1. Sr(111) on MgAl2O4(001) (spinel structure): ML-r²SCAN+rVV10 (remark: this method failed a lab check) ideal work of separation 0.6 J/m^2
2. Cd (0001) on a SiO2 (111) (α-cristobalite structure) substrate: ML-r²SCAN+rVV10 (remark: this method failed a lab check) ideal work of separation 0.4 J/m^2
3. Li (110) on a Zr-ended Zr2SnC (0001) (211 MAX type) substrate: ML-r²SCAN+rVV10 (remark: this method failed a lab check) ideal work of separation 2.1 J/m^2
4. Ag (111) on a ZnTiO3 (0001) (ilmenite type) substrate: ML-r²SCAN+rVV10 (remark: this method failed a lab check) ideal work of separation 0.9 J/m^2
5. K(110) on B-ended ScB2(0001) (aluminium diboride structure): ML-r²SCAN+rVV10 (remark: this method failed a lab check) ideal work of separation 1.9 J/m^2
6. Au (111) on a RuB2 (110) (ruthenium diboride type) substrate: ML-r²SCAN+rVV10 (remark: this method failed a lab check) ideal work of separation 2.7 J/m^2
7. Mg (0001) on a Nb2C (01−11) (anti-CdI2 type) substrate: ML-r²SCAN+rVV10 (remark: this method failed a lab check) ideal work of separation 2.3 J/m^2
8. RuAl (110) on a TaN (11−20) (ε-TaN structure) substrate: ML-r²SCAN+rVV10 (remark: this method failed a lab check) ideal work of separation 2.9 J/m^2